Rough figures, taken from calculations and perturbed at random

monoclinic HfO2 (space group P21/c), Al on Hf's site next to Ti on Hf's site by approximate DFT-HSE06 => binding energy for Fermi level in the middle of the gap (> 0 is attractive) 0.48 eV